Surrogate-model predictions

| formula | method | interface separation energy [J m⁻²] |
|---|---|---|
| P63/mmc Mo2GaC(0001) on Fd-3m YIr2(100) | surrogate r2SCAN+rVV10 | 4.8 |
| Fm-3m ThO2(110) grown on R-3c Cr2O3(01-12) | surrogate r2SCAN+rVV10 | 1.4 |